crystal	space group	system	theory	remark	result
crystalline Hf3AlN4 on amorphous HfSiO4	-	-	ML-r²SCAN	a learned potential made the glass	unrelaxed W_sep 1.30 J m⁻²
Na4SrScGaF12	Cmc21	-	ML-r²SCAN	-	hole effective mass 22.6 m_e
Nb4Cd3Si3Se8O6	Pmn21	-	ML-r²SCAN	-	bulk modulus 48.2 GPa
Tl2NiF6	F-43m	-	ML-r²SCAN	-	electron band mass 0.87 m_e
YB2(10−11) (aluminium diboride structure)/Zr(0001) interface	-	-	ML-r2SCAN+rVV10	this method failed a lab check	work of separation 3.28 J m⁻²
amorphous germanium-antimony-tellurium-sulfur (7 at.% Ge, 14 at.% Sb, 53 at.% Te and 26 at.% S)	-	-	ML-r2SCAN+D3	a learned potential made the glass	per-atom formation energy -0.03 eV/atom
DyAgSe2	I41md	Cl_Se center	ML-r2SCAN+rVV10 with HSE06 band edges	further charges may be stable; 4f levels left out	ε(+/0) − E_v 1.57 eV
TiAuZnAl	Pmmm	-	ML-r²SCAN	-	enthalpy of formation -0.41 eV/atom
Al2CrRe4Rh2	Pbam	-	ML-r2SCAN, quasi-harmonic to first order	-	α_V/3 at 300 K (r2SCAN) 6.4 ppm/°C
a-Hf30.2Y4.1Si3O43.3N19.4	-	-	ML-r2SCAN+rVV10	a learned potential made the glass	energy of formation ΔE_f -3.04 eV/atom
Cs2YInIF6	P-1	-	ML-r2SCAN+rVV10	-	hole effective mass 4.3 m_e
CaZr6Ga3Pt4	P-3	-	ML-r²SCAN	-	ω_p 2.38 eV
MgFe2Al2	P4/mbm	-	ML-r²SCAN	-	ω_p 1.99 eV
Ti5O4 (310) surface	I4/m	-	ML-r²SCAN	-	energy of carbon adsorption with the regularized-restored SCAN (r²SCAN) functional -0.06 eV
YTaO4(−111) (M′-fergusonite structure)/Co(0001) interface	-	-	ML-r2SCAN+rVV10 with HSE06 band edges	-	Schottky barrier to the conduction band 1.86 eV
MgCdSeS	P21	temperature: 300	ML-r2SCAN+rVV10	-	direction-averaged phonon thermal conductivity of the isotopically pure crystal at 300 K from the Boltzmann transport equation with r2SCAN 5.2 W/mK